Estimates, from a fitted model

Each compound, then its ML-estimated thermal conductivity [W/(m K)]
Fe2BaP2O8: 2.69
Ca0.73Sr0.27F2: 4.12
HgS3: 1.16
La2Yb2Er2Si6O21: 3.37
CuYSe2: 1.47
Ag5CsS3: 0.228
CaGeS3: 1.69
Cs0.25Rb0.75I: 1.02
TbAsSe3: 0.92
Fe1.9Mg0.1SiO4: 2.96
F-43m Zr0.92Ti0.08CoSb: 12.5
Pn-3m Cu2Pd: 215
Ag3PSe4: 0.328
FeYbBr6: 0.97
Be2CaLi3Sb2As: 2.88
Pr5C3N9: 3.12
NiAsO3: 5.3
Zn0.48Hg0.52Se: 1.16
CaIF: 2.33
Br2O5: 2.19
NiNb2S5: 3.85
TaYPr2O7: 1.11
Sr3Cu3Si2PtO12: 2.13
Zr2Sb2Se: 6.0
Os3TaEr3O13: 2.40
Zn3MnGe: 12.3
MoSn2Be2As6: 3.23
Zn4Er8Sr5O21: 2.02
Ge2Te6Zn3: 1.84
B3NiP4: 24.0
Na0.85Ag0.15InSe2: 0.85
Cmc2_1 IN: 2.44